These calculated values have been blurred a little, so none is exact

The interstitial B atom [+3] in In2O3 (bixbyite) was studied in approximate r2SCAN, where its energy barrier for diffusion (excluding formation) (in all three dimensions) equals 1.94 eV. Within approximate HSE06, O at a site normally held by S next to Cl at a site normally held by S in 2H-WS2 (space group P63/mmc) (remark: at or just beyond a band edge in HSE06) is found to have a transition level above valence band (0/-1) of 1.28 eV. Within approximate HSE06, substitutional B on the C sublattice paired with a Si vacancy in 4H-SiC (space group P63mc) (remark: B_C–v_Si can rearrange into a lower defect; v_Si can rearrange into a lower defect) is found to have a binding energy of the pair in charge state +3 of 2.22 eV. An interstitial H atom as a nearest neighbour of the C monovacancy in diamond was studied in approximate HSE06, where its ε(+1/0) above the valence band maximum equals 0.43 eV. Within approximate HSE06, the nearest-neighbour pair of substitutional Si on the Ga site and Sn substituting for Ga in β-Ga2O3 is found to have a binding energy (positive if they attract) (Fermi level at mid-gap) of -0.31 eV. Within approximate r2SCAN, interstitially diffusing Mg in charge state +2 in Cu2O (cuprite) (remark: The lowest form's or the saddle's largest moves, in the smaller cell and then in HSE06, add up to over 0.8 Å, so HSE06's value is less sure) is found to have a migration enthalpy (in all three dimensions) of 0.04 eV. Within approximate HSE06, a C_N substitution in wurtzite AlN (remark: C_N(+4) may not be converged) is found to have an energy of the +4/+1 transition above the valence band top of 0.05 eV. Within approximate HSE06, the In_Zn-Sn_Zn complex in wurtzite ZnO (space group P63mc) is found to have a Fermi-level-dependent binding energy at the conduction band's bottom of 0.52 eV. N on Te's site next to a vacancy of Zn in zinc-blende ZnTe was studied in approximate HSE06 (remark: N_Te–v_Zn can rearrange into a lower defect), where its pair binding energy (N_Te(-1) + v_Zn(-2) → N_Te–v_Zn(-3)) equals -0.75 eV. Within approximate r2SCAN, interstitially diffusing W in charge state +3 in ZnSe (space group F-43m) (zinc-blende, unpaired electrons: 3) is found to have a kinetic barrier to long-range diffusion (in all three dimensions) of 1.62 eV. The interstitial Ru atom, q = +1 in BN (space group P63/mmc) (hexagonal, unpaired electrons: 1) was studied in approximate HSE06 (remark: If the spin changes on the way, to 3 unpaired electrons, the barrier in r2SCAN could be as low as 1.15 eV; If the spin changes on the way, to 3 unpaired electrons, the barrier in HSE06 could be as low as 1.23 eV), where its long-range migration barrier (within the (0 0 1) plane) equals 2.12 eV. Within approximate HSE06, the Ga_Ge-S_Ge pair in alpha-Ge is found to have a 0/-1 level relative to the VBM of 0.61 eV. Within approximate HSE06, the nearest-neighbour pair of Hf on the Al sublattice and the N-on-O substitution in α-Al2O3 is found to have a -1/-2 ionization level above the VBM of 7.64 eV. The Zr vacancy with interstitial H as its nearest neighbour in Hf0.5Zr0.5O2 in hafnia's polar orthorhombic form, with Hf and Zr in alternate (001) planes was studied in approximate HSE06 (remark: v_Zr–H_i(-5) may not be converged), where its position of the -3/-5 level above the VBM equals 4.62 eV. Within approximate HSE06, the 1NN complex of a vacant Te site with Ag substituting for Cd in zinc-blende CdTe is found to have a complex binding energy with E_F at the conduction band's bottom of 0.29 eV. Within approximate HSE06, the Te-on-Si substitution in the first coordination shell of the Cl interstitial in diamond cubic Si is found to have a complex binding energy with E_F at mid-gap of 0.3 eV. Interstitial Cl diffusion in MoS2 (space group P63/mmc) (bulk 2H, charge -1) was studied in approximate HSE06 (remark: r2SCAN's barrier changed by -0.26 eV from the smaller supercell to the larger, so it may not be converged in the cell's size), where its migration enthalpy (within the (0 0 1) plane) equals 1.49 eV. A complex of Mg at a site normally held by Hf and the La-on-Hf substitution at nearest-neighbour separation in monoclinic HfO2 was studied in approximate HSE06, where its stabilization energy of the pair in La_Hf(-1) + Mg_Hf(-2) → La_Hf–Mg_Hf(-3) equals -0.3 eV. Within approximate HSE06, a complex of S occupying one P site and a single O atom replacing P at nearest-neighbour separation in zinc-blende InP is found to have a binding energy when E_F lies at mid-gap of -0.01 eV. N on the O sublattice and a vacancy on the Al sublattice side by side in rhombohedral LaAlO3 was studied in approximate HSE06 (remark: the host may rearrange around N_O–v_Al(+4); the host may rearrange around v_Al(+1)), where its binding energy (positive if they attract) (N_O(+3) + v_Al(+1) → N_O–v_Al(+4)) equals 7.02 eV. Within approximate r2SCAN, the Ru interstitial, q = +1 in Y3Al5O12 (garnet, unpaired electrons: 1) is found to have a migration enthalpy (along [1 1 1]) of 1.29 eV. Within approximate HSE06, a nearest-neighbor pair of a Mn atom occupying a Ga site and Ca substituting for Ga in wurtzite GaN (space group P63mc) is found to have a thermodynamic charge transition level (0/-1) from the valence band of 1.17 eV. Within approximate HSE06, a nearest-neighbor pair of a H atom at an interstitial site and an As_Si substitution in α-quartz SiO2 (remark: As_Si–H_i(+2) is lower with its parts further apart) is found to have a depth of the +2/0 level below the CBM of 5.92 eV. Within approximate HSE06, Si substituting for As directly beside a single B vacancy in zinc-blende BAs is found to have a binding energy (positive if they attract) (Si_As(-1) + v_B(0) + h⁺ → Si_As–v_B(0)) of 0.98 eV. Within approximate HSE06, the nearest-neighbour pair of Mg substituting for Zr and the Ca_Zr substitutional defect in monoclinic ZrO2 (remark: the host may rearrange around Ca_Zr–Mg_Zr(-1)) is found to have a reaction energy gain for Ca_Zr(-1) + Mg_Zr(0) → Ca_Zr–Mg_Zr(-1) of 0.81 eV. The N_O-Y_Ge pair in quartz-type GeO2 was studied in approximate HSE06 (remark: N_O–Y_Ge can rearrange into a lower defect; the host may rearrange around N_O–Y_Ge(+1); Y_Ge can rearrange into a lower defect), where its pair binding energy at total charge +1 equals 2.92 eV. Within approximate r2SCAN, interstitial P diffusion in InGaAs2 (space group P-4m2) (ordered zinc-blende, charge +1) is found to have a kinetic barrier to long-range diffusion (within the (0 0 1) plane) of 0.57 eV. Within approximate HSE06, Ga on the As site paired with Mg replacing a Ga atom in zinc-blende GaAs is found to have a ε(+3/0) referenced to the valence band edge of 0.16 eV. Within approximate r2SCAN, Au-site Mo with an adjacent Au vacancy in Au (fcc) is found to have a migration enthalpy (in all three dimensions) of 0.73 eV. Ca on interstitial sites, q = +2 in SnO2 (space group P42/mnm) (rutile) was studied in approximate r2SCAN, where its activation energy for migration (along [0 0 1]) equals 0.78 eV. The In_Sn-V_Sn pair in alpha-SnO (space group P4/nmm) was studied in approximate HSE06, where its binding energy associated with In_Sn(-1) + v_Sn(-2) → In_Sn–v_Sn(-3) equals -0.23 eV. Within approximate HSE06, the N_O-N_O complex in zircon, ZrSiO4 is found to have an energy gain upon N_O(0) + N_O(+1) → N_O–N_O(+1) of 2.98 eV.